compound, space group, theory, remark, estimated band gap [eV]
MgRuTe, #129, ML-r²SCAN, -, 0.00
Ac3MoBr3, #11, ML-r2SCAN+rVV10, -, 0.00
MnScInF6, #149, ML-r2SCAN+U, -, 3.89
Ca2Y2O5, #147, ML-r²SCAN, -, 4.39
WAu9Sc2, #107, ML-r²SCAN, -, 0.00
Tl3NaMn2Cl9, #164, ML-r2SCAN+U+rVV10, -, 0.00
Fr4Cs2Cd2NiF18, #2, ML-r2SCANh, -, 1.97
SrAu10Zn2, #69, ML-r²SCAN, -, 0.00
Cd8Ag5I12Cl12, #52, ML-r2SCAN+rVV10, -, 0.00
Cs2K2IrO4, #12, ML-r²SCAN, -, 1.07
Nd2AlTiO5N, #11, ML-r2SCAN+rVV10, 4f levels left out, 2.33
Sc4Ti16Cd3N15, #38, ML-r²SCAN, -, 0.00